Predictions of a model fitted to DFT for known or invented materials (not first-principles results):

Compound  Space group  System  Method  ΔE_f [eV]
hexagonal Cr3CN2  P-6m2  neutral N-site vacancy (VN), in the nitrogen-rich limit  ML-r2SCAN meta-GGA  2.0